Machine-learning estimates, not calculations

[ML-predicted HSE06] C (Fd-3m), In on C's site next to Te on C's site: E_bind for In_C′ + Te_C•• ⇌ (In_C–Te_C)• (positive if bound) = 2.29 eV
[surrogate HSE06] ZnTe, phosphorus-on-zinc substitution complexed with a tin-on-zinc substitution (P_Zn–Sn_Zn): E_bind for P_Zn• + Sn_Zn•• ⇌ (P_Zn–Sn_Zn)••• (positive if bound) = -0.4 eV
[ML-estimated HSE06] hexagonal La₂O₃ (P3̄m1, No. 164), boron-on-lanthanum substitution complexed with the lanthanum vacancy (B_La–V_La): E_bind for EF at midgap (positive if bound) = 0.37 eV
[ML-predicted HSE06] rutile GeO₂, calcium-on-germanium substitution complexed with manganese at an interstitial site (Ca_Ge–Mnᵢ): E_bind for neutral pair from neutral constituents (positive if bound) = 5.72 eV